Machine-learning estimates for possibly hypothetical materials (not simulated directly)

When In0.4375Ga0.5625As0.9375Sb0.0625/In0.8125Ga0.1875P on InP(110) is calculated with ML-HSE06+SOC (remark: this method failed a lab check), the hole barrier from In₀.₄₃₇₅Ga₀.₅₆₂₅As₀.₉₃₇₅Sb₀.₀₆₂₅ into In₀.₈₁₂₅Ga₀.₁₈₇₅P is 0.48 eV.